Machine-learning estimates, not calculations

compound	symmetry	system	theory	remark	transition level above valence band (0/-1) [eV]
diamond-cubic Ge	Fd-3m	P on the Ge site beside an Au atom occupying a Ge site	surrogate HSE06	shallow levels aren't counted	0.44